formula, symmetry, functional, bulk modulus [GPa]
MnZn4Sn2RuO12, "P2/c, monoclinic", ML-r²SCAN+U+rVV10, 190
Fe2Co2IrGa, "P4/mmm, tetragonal", ML-DFT-r2SCAN, 201
HfFe6Si2Ge4, Pmmn, ML-DFT-r2SCAN, 146
C6H15HfO2, "P-1, triclinic", ML-r²SCAN+rVV10, 11.5
LiLa3GeSe3, I4132, ML-DFT-r2SCAN, 51.8
BaIrAl9, "P63/mmc, hexagonal", ML-DFT-r2SCAN, 79
Hf24In49Sb7, "R-3m, rhombohedral", ML-DFT-r2SCAN, 82
Ba2AlGa3Ge4, "P-4m2, tetragonal", ML-DFT-r2SCAN, 56